Machine-learning estimates, not calculations

Within estimated DFT-HSE06, the H–Cu complex (H_i–Cu_i) in monoclinic HfO2 is found to have a pairing energy ((Cu_i-H_i)⁺² from Cu_i⁺¹ + H_i⁺¹, isolated defects minus complex) of 0.02 eV.
The Fe–Ge complex (Fe_i–Ge_Si) in 4H-CSi (#186) was studied in estimated DFT-HSE06, where its pairing energy (neutral pair from neutral constituents, isolated defects minus complex) equals 0 eV.
Within estimated DFT-HSE06, interstitial C next to interstitial F in rutile GeO2 (P42/mnm) is found to have a pairing energy ((C_i-F_i)⁺¹ from C_i⁺² + F_i⁻¹, isolated defects minus complex) of 1.91 eV.
Within ML-estimated DFT-HSE06, the Na–Be complex (Na_i–Be_Si) in α-quartz O2Si (#154) (remark: shallow levels aren't counted) is found to have a donor ionization energy (+1/0) of 6.87 eV.
The Li–Te complex (Li_i–Te_O) in wurtzite OZn (#186) was studied in ML-predicted DFT-HSE06, where its pairing energy (Fermi level in the middle of the gap, isolated defects minus complex) equals 0.27 eV.
The S–Lu complex (SN–LuAl) in w-AlN was studied in ML-predicted DFT-HSE06, where its pairing energy (neutral pair from neutral constituents, isolated defects minus complex) equals 0.21 eV.
The N–As complex (N_i–As_C) in C (#227) was studied in surrogate DFT-HSE06, where its pairing energy (Fermi level in the middle of the gap, isolated defects minus complex) equals 0.86 eV.
Within estimated DFT-HSE06, the Mg–Ca complex (MgB–CaB) in hexagonal BN is found to have a pairing energy ((Ca_B-Mg_B)⁺¹ from Ca_B⁺¹ + Mg_B⁰, isolated defects minus complex) of 2.01 eV.